Task: estimate the ML-DFT (r2SCAN) result for Pt3Nd5 (space group P63/mcm).
Answer: interband ε2 (0.5 eV) 83

Q: What does ML-DFT (r2SCAN) give for Au2Ca4La (space group Cmmm)?
A: The interband ε2 (0.5 eV) is 69.

Task: estimate the ML-DFT (r2SCAN) result for Ni2BaGe (space group R-3m).
Answer: interband ε2 (0.5 eV) 7.2

Task: estimate the ML-DFT (r2SCAN) result for Lu2Rh3 (space group I422).
Answer: interband ε2 (0.5 eV) 69

Task: estimate the ML-DFT (r2SCAN) result for MgAgZnGa2 (space group Cmcm).
Answer: interband ε2 (0.5 eV) 129

Task: estimate the ML-DFT (r2SCAN) result for Ag3GaAu4Ba2 (space group P-4m2).
Answer: interband ε2 (0.5 eV) 65

Task: estimate the ML-DFT (r2SCAN) result for HfRh2Ge (space group Fm-3m).
Answer: interband ε2 (0.5 eV) 31.2

Q: What does ML-DFT (r2SCAN) give for Ti2RuPd (space group P4/mmm)?
A: The interband ε2 (0.5 eV) is 62.